Formula	Space group	Case	Functional	Surface energy [J m⁻²]
CaPdRhY	F-43m, cubic	(110) face	ML-r²SCAN	1.04